Neural-network predictions for real and hypothetical materials:

At the ML-r2SCAN+rVV10 level, tetragonal Rb2CrSnAuS6 (I-4, No. 82) (evaluated at temperature T = 300 K) shows an isotopically pure lattice thermal conductivity of 0.65 W/m·K. At the ML-DFT (r2SCAN) level, triclinic Y2O2Se (P1, No. 1) (evaluated at temperature T = 300 K) shows an isotopically pure lattice thermal conductivity of 8.3 W/m·K. According to ML-r2SCAN+U, Ag2ZnRuO4 (Pmma) (at 300 K) has an isotopically pure lattice thermal conductivity of 9.5 W/m·K. At the ML-DFT (r2SCAN) level, orthorhombic KCu(CO3)F (Pmc21, No. 26) (evaluated at temperature T = 300 K) shows an isotopically pure lattice thermal conductivity of 1.45 W/m·K.